formula	space group	method	refractive index at long wavelengths
Na4(H3PO4)(HSO4)2(SO4)	P1, no. 1	ML-r²SCAN shifted to the HSE06 gap	1.507
Sn5(PO4)3Cl	P-1	ML-r²SCAN shifted to the HSE06 gap+SOC	1.96
Ba2Zn(VO4)2	C2/m, no. 12	ML-r²SCAN shifted to the HSE06 gap	1.94
Cs4Na2BiAs	Pmc21	ML-r²SCAN+rVV10 shifted to the HSE06 gap	2.70
CdH2SeBr2	Cmc21, no. 36	ML-r²SCAN+rVV10 shifted to the HSE06 gap	1.96
lithium cuprate (Li2CuO2)	Immm, no. 71	ML-r²SCAN shifted to the HSE06 gap	1.89
MgSrCoI6	P21/c, no. 14	ML-r²SCAN+U shifted to the HSE06 gap	2.03
CsTmCdTe3	Cmcm, no. 63	ML-r²SCAN+rVV10 shifted to the HSE06 gap	2.52
Fr2RbVF6	R-3m, no. 166	ML-r²SCAN+U shifted to the HSE06 gap	1.527
InFeSe3	P61	ML-r²SCAN+rVV10 shifted to the HSE06 gap	2.89
calcium selenide (CaSe)	Fm-3m, no. 225	ML-r²SCAN shifted to the HSE06 gap+SOC	2.25
Mg15Cd3Hg2Se20	R-3	ML-r²SCAN+rVV10 shifted to the HSE06 gap	2.41
Ba2CuF7	Imm2, no. 44	ML-r²SCAN shifted to the HSE06 gap	1.63
MgCoSiO4	P1	ML-r²SCAN shifted to the HSE06 gap	1.71
Mg3Rh2F12	P-421m, no. 113	ML-r²SCAN shifted to the HSE06 gap	1.551
MgH2OCl2	Cmc21	ML-r²SCAN+rVV10 shifted to the HSE06 gap	1.63